Estimates for ideal, clean interfaces

With ML-predicted r2SCAN+rVV10, we obtain for a LaCd(100) [Pm-3m]/TaNi2(112) [I4/mmm] stack an interfacial work of separation of 3.37 J/m2.

With ML-predicted r2SCAN+rVV10, we obtain for Pm-3m TbHg(111) on P63/mmc Ti(10-11) an interfacial work of separation of 2.99 J/m2.

Calculations on a Hf5Ge3(10-10) [P63/mcm]/Nb2AlC(10-10) [P63/mmc] stack with ML-predicted r2SCAN+rVV10 yield an interfacial work of separation of 3.6 J/m2.

With ML-predicted r2SCAN+rVV10, we obtain for a Zr2InN(0001) [P63/mmc]/LiBr(110) [Fm-3m] stack (remark: this method failed a lab check: work of separation) an interfacial work of separation of 0.76 J/m2.

Calculations on a CuMnAs(001) [P4/nmm]/Mo3Te4(11-20) [R-3] stack with ML-predicted r2SCAN+rVV10 yield an interfacial work of separation of 1.53 J/m2.

Calculations on a NbTe2(20-1) [C2/m]/K2SiF6(111) [Fm-3m] stack with ML-predicted r2SCAN+rVV10 (remark: this method failed a lab check: work of separation) yield an interfacial work of separation of 0.2 J/m2.

With ML-predicted r2SCAN+rVV10, we obtain for the interface between Ni(001) and CaSnO3(001) (remark: this method failed a lab check: a work of adhesion's change between two substrates) an interfacial work of separation of 2.19 J/m2.

With ML-predicted r2SCAN+rVV10, we obtain for P63/mmc Pr(0001) on P-3m1 SrZn2As2(0001) (remark: this method failed a lab check: work of separation) an interfacial work of separation of 2 J/m2.

With ML-predicted r2SCAN+rVV10, we obtain for P-31c Ti6O(0001) on P212121 GeF2(101) (remark: this method failed a lab check: work of separation) an interfacial work of separation of 3.36 J/m2.

Calculations on a TaP(001) [I41md]/K3AuO(110) [Pm-3m] stack with ML-predicted r2SCAN+rVV10 (remark: this method failed a lab check: work of separation) yield an interfacial work of separation of 1.75 J/m2.

With ML-predicted r2SCAN+rVV10, we obtain for a ThSe(100) [Fm-3m]/Be(0001) [P63/mmc] stack an interfacial work of separation of 1.93 J/m2.

With ML-predicted r2SCAN+rVV10, we obtain for a TiAl3(001) [I4/mmm]/LaTaO4(100) [P21/c] stack (remark: this method failed a lab check: work of separation) an interfacial work of separation of 1.43 J/m2.